Values estimated by a neural network for real and hypothetical materials (not calculations)

We ran ML-DFT-r2SCAN on Ni10Sn6F (nickel tin fluoride) in I-42m, #121 and found that its plasma energy ħω_p is 2.63 eV. When intermetallic Sc2TcIn in Fm-3m, #225 is calculated with ML-r2SCAN+rVV10, the shear modulus G is 40.5 GPa. When K5Mg3Mn5Sb2As10 in I-4m2, #119 is calculated with ML-DFT-r2SCAN, the plasma energy ħω_p is 1.49 eV. We ran ML-r2SCAN+rVV10 on fcc Pt(111) deposited on rhombohedral Bi3Se4(0001) (remark: this method failed a lab check) and found that its work of separation per unit area is 1.80 J m-2. We ran ML-r2SCAN+rVV10 with HSE06 band edges on an In(001) contact to monolayer HfSe2 (remark: this method failed a lab check) and found that its n-type Schottky barrier is 0.21 eV. When V2C on O-terminated diamond(111) is calculated with ML-r2SCAN with HSE06 band edges (remark: this method failed a lab check), the n-type Schottky barrier is 3.42 eV. We ran ML-DFT-r2SCAN on intermetallic La4NiRh2 in R32, #155 and found that its plasma energy ħω_p is 2.45 eV. We ran ML-DFT-r2SCAN on a (110) slab of intermetallic GaScPt in Cmmm, #65 and found that its WF is 3.64 eV. When amorphous SiO2/HfO2 with a mixed-oxide dipole layer (75% Ti, 25% Nd) is calculated with ML-DFT-r2SCAN (remark: a learned potential made the glass; this method failed a lab check; the HfO2 is largely crystalline), the ΔVt is -0.186 V. We ran ML-r2SCAN with HSE06's shift on Si0.56B0.29Zr0.08Ge0.07O1.855 glass (remark: a learned potential made the glass; this method failed a lab check) and found that its estimated optical band gap E_g from the Tauc plot is 6.32 eV. When GaAs/Al0.6875Ga0.3125As0.3125P0.6875 on AlAs0.5625Sb0.4375(001) is calculated with ML-HSE06 + SOC (remark: this method failed a lab check), the valence band step from Al0.6875Ga0.3125As0.3125P0.6875 to GaAs is 0.51 eV. We ran ML-r2SCAN+rVV10 on Sn0.41Zn0.3In0.18Ga0.11O1.555 glass (remark: a learned potential made the glass) and found that its mass density is 6.33 g cm⁻³.